* Cr3Fe(212) slab in P4/mmm, #123: ML-r²SCAN work function 4.0 eV
* Mg8Mn3CrSi8Ir4 in P4/mmm, #123: ML-r²SCAN shear modulus 69 GPa
* C5H8N4O4 in Cc, #9: ML-r²SCAN+rVV10 electron effective mass m* 8 m_0
* LiLuP2S6 in C2/c, #15: ML-r²SCAN+rVV10 direction-averaged phonon thermal conductivity of the isotopically pure crystal at room temperature from the Boltzmann transport equation with r2SCAN 1.8 W/m-K
* Cs2Th(BO3)2 in R-3m, #166: ML-HSE predicted VBM–CBM gap 5.7 eV
* ScGa contact on GaN (000-1): ML-r²SCAN with HSE06 band edges (remark: this method failed a lab check) electron Schottky barrier 0.7 eV
* AgMgNbO4 in Pnma, #62, oxygen-site nitrogen: ML-DD-RSH-CAM (remark: further charges may be stable) charge-state transition level (+1/0) referenced to the VBM 1.2 eV
* ZnTe (100) (F-43m) covered by CaF2 (111) (Fm-3m), fit 2: ML-r²SCAN+rVV10 (remark: this method failed a lab check) separation work 0.3 J/m^2
* MgAl3SiP5 in C222: ML-r²SCAN+rVV10, quasi-harmonic to first order αV/3 at room temperature (r2SCAN) 3 ppm/°C
* ZnTeSe3 in P21/c, #14: ML-HSE predicted VBM–CBM gap 1.7 eV
* a-SiTaSrOx (Si:Ta:Sr = 72:15:13): ML-r²SCAN (remark: a learned potential made the glass) per-atom formation energy -3.0 eV/atom
* V5GaSi2(001) slab in I4/mcm, #140: ML-RPBE RPBE-calculated adsorption energy E_ads for OH -1.8 eV
* Bi6MgO4(AsO4)4 in P-1: ML-r²SCAN predicted VBM–CBM gap 3.9 eV
* Mg2Al2O5 in Cmcm: ML-r²SCAN low-frequency dielectric constant 10
* Sr-terminated SrHfO3 (101) (orthorhombic perovskite structure) covered by Ti (0001): ML-r²SCAN+rVV10 (remark: this method failed a lab check) ideal work of separation (W_sep) 1.7 J/m^2
* a-Zr-Hf-Al-O-N (cation ratio Zr:Hf:Al = 40:39:21, N/(N+O) = 0.26): ML-r²SCAN+rVV10 (remark: a learned potential made the glass) elastic modulus 154 GPa
* CaMoO4 (112) (scheelite structure) covered by Al (111): ML-r²SCAN+rVV10 with HSE06 band edges electron Schottky barrier 0.5 eV
* ScRu5C6(131) slab in C2/m, #12: ML-r²SCAN work function 4.4 eV
* Ca2PdIS6(10-1) slab in C2/m, #12: ML-r²SCAN work function 5.5 eV
* Ta2Co contact on GaSb (110): ML-r²SCAN specific interfacial energy 0.9 J/m^2
* Sc4BiSb2Te in P4/mbm, #127: ML-GGA-PBEsol shear modulus 40 GPa
* amorphous germanium silicon oxide (Ge0.85Si0.15O2): ML-r²SCAN+rVV10 (remark: a learned potential made the glass) elastic modulus 46 GPa
* Ba2CaCoSr2F14 in C2/c, (100) surface, from the bulk band edges: ML-r²SCAN+U ionization energy 7.6 eV
* Ag6InO8Cl in Fm-3m, #225: ML-r²SCAN shear modulus 26 GPa